Properties predicted by machine learning.

At the ML-r2SCAN level, ZrFeIrAl (F-43m) shows an unsigned hydrostatic piezo coefficient dh of 0.00 pC/N.
At the ML-r2SCAN level, CuScS2 (P-4m2) shows an unsigned hydrostatic piezo coefficient dh of 0.16 pC/N.
At the ML-r2SCAN and HSE06 level, SnSiMoO6 (P42nm) shows an unsigned hydrostatic piezo coefficient dh of 0.37 pC/N.
At the ML-r2SCAN level, La2NaCuO2Te2 (P-4m2) shows an unsigned hydrostatic piezo coefficient dh of 0.54 pC/N.
According to ML-r2SCAN, Pr3Mg4B6RuO20 (I-43m) has an unsigned hydrostatic piezo coefficient dh of 0.12 pC/N.
At the ML-r2SCAN level, SrIn2ZrO6 (R3) shows an unsigned hydrostatic piezo coefficient dh of 3.29 pC/N.
According to ML-r2SCAN and HSE06, Ag2CdGeS4 (I-4) has an unsigned hydrostatic piezo coefficient dh of 0.06 pC/N.
According to ML-r2SCAN+rVV10 and r2SCAN, AlHgGePS3 (P1) has an unsigned hydrostatic piezo coefficient dh of 1.32 pC/N.
According to ML-r2SCAN, K5Pr4Sn4O16F (I-4) has an unsigned hydrostatic piezo coefficient dh of 0.00 pC/N.
At the ML-r2SCAN level, Ca2YSbO6 (R3) shows an unsigned hydrostatic piezo coefficient dh of 5.64 pC/N.
According to ML-r2SCAN, Ge2F3 (Pna2_1) has an unsigned hydrostatic piezo coefficient dh of 14.92 pC/N.
According to ML-r2SCAN and HSE06, Y3BO6 (yttrium oxyborate) (Cmc2_1) has an unsigned hydrostatic piezo coefficient dh of 1.24 pC/N.
At the ML-r2SCAN+U and HSE06 level, BiLaFeMoO6 (Pc) shows an unsigned hydrostatic piezo coefficient dh of 3.49 pC/N.
According to ML-r2SCAN, SrMgZn2F8 (I-4) has an unsigned hydrostatic piezo coefficient dh of 0.00 pC/N.
At the ML-r2SCAN and HSE06 level, Ba6Mg6Sb4As2Se3 (Cm) shows an unsigned hydrostatic piezo coefficient dh of 0.69 pC/N.
According to ML-r2SCAN and HSE06, Y3CoGaS7 (P63) has an unsigned hydrostatic piezo coefficient dh of 5.08 pC/N.
At the ML-r2SCAN+U and PBEsol+U level, Cr2TcSb2WO12 (P4_2nm) shows an unsigned hydrostatic piezo coefficient dh of 0.17 pC/N.
According to ML-r2SCAN+U and HSE06, NiMnV4O12 (P1) has an unsigned hydrostatic piezo coefficient dh of 1.32 pC/N.
According to ML-r2SCAN+rVV10 and r2SCAN, SnH5Li2AsO3 (Cc) has an unsigned hydrostatic piezo coefficient dh of 7.43 pC/N.
According to ML-r2SCAN, RaLaZnNbO6 (P1) has an unsigned hydrostatic piezo coefficient dh of 8.24 pC/N.
At the ML-r2SCAN and HSE06 level, CsFeP2Te7 (C2) shows an unsigned hydrostatic piezo coefficient dh of 8.18 pC/N.
According to ML-r2SCAN, Mg2Ga2O5 (Ima2) has an unsigned hydrostatic piezo coefficient dh of 0.49 pC/N.
At the ML-r2SCAN level, Bi2UO6 (bismuth uranate) (Pca2_1) shows an unsigned hydrostatic piezo coefficient dh of 27.28 pC/N.
At the ML-r2SCAN level, Ag2ZnTeSe2S2 (Fmm2) shows an unsigned hydrostatic piezo coefficient dh of 5.35 pC/N.